Machine-learning estimates, not calculations

ML-estimated r2SCAN+rVV10 run on Fm-3m Cu(111) on Pm-3m ZrIr3(100) finished: work of separation = 4.2 J m⁻²
ML-estimated r2SCAN+rVV10 run on ScCl3(0001)/hexagonal GaN(0001)B stack finished: work of separation = 0.3 J m⁻²